Properties predicted by machine learning for possibly hypothetical materials:

tetragonal Cl6Pb3Rb4Te3Tl2 in P4/mmm by ML-r²SCAN+rVV10 → effective mass of electrons along the crystallographic c axis 1.95 mₑ
Rb2CdBr2F2 in I4/mmm by ML-r²SCAN+rVV10 → me* in the ab plane 0.47 mₑ
SrCo2Ga in R-3m by ML-r2SCAN → total DOS at the Fermi energy 0.362 per eV per atom
orthorhombic Ag2CrSr2 in Immm by ML-r²SCAN+rVV10 → interband part of Im ε(ω) at a photon energy of 1 eV 28.6
tetragonal Ba6Ge7O48Ti14 in P-4c2 by ML-r2SCAN → density-of-states mass of conduction electrons 3.4 mₑ
orthorhombic C6In3Mo2Ti24Zr4 in Pmc21 by ML-r2SCAN → DFT+SOC formation energy -0.41 eV per atom
SnTeO4 in P-1 by ML-r²SCAN+rVV10 → largest frequency gap in the phonon band structure 14 cm^-1
orthorhombic Ba4CuZn3 in Pmm2 by ML-r2SCAN → interband part of Im ε(ω) at a photon energy of 0.75 eV 39.4
orthorhombic Ga4O8Ti in Pmm2 by ML-HSE06 → normal-incidence reflectance below the band gap 0.104
BeCrSnF6 in P1 by ML-r²SCAN+U → mdh* 13.8 mₑ
rhombohedral CaLa2Ni3Pt6 in R-3m by ML-r2SCAN → σ_abs/V for a small spherical nanoparticle in water at λ = 400–700 nm 15.6 μm²/μm³
monoclinic F2H2Te in C2/c by ML-r²SCAN+rVV10 → density-of-states mass of conduction electrons 1.84 mₑ